Estimated by a model fitted to DFT

The (Cu_Al–La_Al) defect complex in alpha-Al2O3 in R-3c, no. 167 was studied in estimated hybrid DFT (HSE06) (remark: shallow levels aren't counted), where its transition level below conduction band (0/-1) equals 6.26 eV. As on O's site next to Ti on Ga's site in beta-Ga2O3 in C2/m was studied in ML-predicted hybrid DFT (HSE06) (remark: shallow levels aren't counted), where its transition level below conduction band (+2/+1) equals 2.12 eV. W on Hf's site next to Y on Hf's site in HfO2 in Pca21 was studied in ML-predicted hybrid DFT (HSE06) (remark: shallow levels aren't counted), where its transition level below conduction band (0/-1) equals 2.4 eV. The (Va_C–F_i) defect complex in 4H-SiC was studied in ML-estimated hybrid DFT (HSE06) (remark: shallow levels aren't counted), where its transition level below conduction band (+1/0) equals 1.22 eV. Within ML-predicted hybrid DFT (HSE06), the (Ga_Al–P_N) defect complex in 2H-AlN (remark: shallow levels aren't counted) is found to have a transition level below conduction band (+2/+1) of 5.01 eV. Within surrogate hybrid DFT (HSE06), the (Al_Hf–In_Zr) defect complex in HfZrO4 in Pc, no. 7 (chemically ordered alloy) (remark: shallow levels aren't counted) is found to have a transition level below conduction band (+1/0) of 5.05 eV. The (S_As–Li_i) defect complex in zinc-blende GaAs was studied in ML-predicted hybrid DFT (HSE06) (remark: shallow levels aren't counted), where its transition level below conduction band (+2/0) equals 0.21 eV. Ag on Si's site next to Ba on Si's site in diamond cubic Si in Fd-3m was studied in ML-hybrid DFT (HSE06) (remark: shallow levels aren't counted), where its transition level below conduction band (+1/0) equals 0.73 eV.